Q: What does ML-r2SCAN give for monoclinic LiErW₂O₈ (space group P2/c)?
A: The position of the strongest infrared absorption band is 652 1/cm.

Q: What does ML-r2SCAN give for tetragonal Rh₂Al₃ (space group I4/mmm)?
A: The interband part of Im ε(ω) at a photon energy of 0.75 eV is 19.

Q: What does ML-r2SCAN shifted to the HSE06 gap give for tetragonal YCeS₂F₂ (space group P4mm)?
A: The photon energy hν at the 10 per micron onset of direct absorption is 4.2 eV.

Q: What does ML-r2SCAN give for tetragonal Zn₃Si₈AgIr₈ (space group P4/nmm)?
A: The width of the hyperbolic frequency range is 0.00 eV.

Task: estimate the ML-r2SCAN result for tetragonal ScNi₄ (space group P4/mbm).
Answer: reflectivity at 650 nm 63 %

Q: What does ML-r2SCAN give for RbMgGaF6 (space group P-31c)?
A: The energy separation between the two lowest conduction bands is 1.1 eV.

Q: What does ML-r2SCAN give for Ba3In7Pt4 (space group C2/m)?
A: The average acoustic velocity is 1.8 km s⁻¹.

Task: estimate the ML-r2SCAN+U result for orthorhombic Li₃Nb₂Fe₅O₁₇ (space group Pmmm).
Answer: total magnetic moment per atom 0.00 μB/atom

Task: estimate the ML-r2SCAN shifted to the HSE06 gap result for tetragonal NaPuMo₂O₈ (space group I4̄).
Answer: real part of the complex refractive index at 589 nm 2.3

Task: estimate the ML-r2SCAN result for NbRh2Ir (space group Cmcm).
Answer: elastic constant C11 530 GPa

Q: What does ML-r2SCAN give for monoclinic BaAg₄Sn₄ (space group C2/m)?
A: The small-sphere absorption in water over the 700–1350 nm range is 4.7 μm²/μm³.

Task: estimate the ML-r2SCAN result for Ba3Sr8Zn21In14Ni2 (space group Cmcm).
Answer: lowest plasmon excitation energy 11 eV

Q: What does ML-r2SCAN give for monoclinic Na₄MgGe₂S₆ (space group C2)?
A: The maximum effective transverse piezoelectric coefficient e31,f is 0.11 C m⁻².

Task: estimate the ML-r2SCAN result for Sm3Mg3Zn3Ni2Sn10 (space group R3m).
Answer: resistivity × MFP, worst axis 73 ×10⁻¹⁶ Ω m²

Q: What does ML-r2SCAN+rVV10 shifted to the HSE06 gap give for monoclinic La₁₄Mg₃Te₆I₆N₁₀ (space group Cm)?
A: The birefringence Δn at long wavelengths is 0.09.

Task: estimate the ML-r2SCAN result for rhombohedral Hf₆Fe₉Se₇ (space group R3̄m).
Answer: interband part of Im ε(ω) at a photon energy of 0.5 eV 28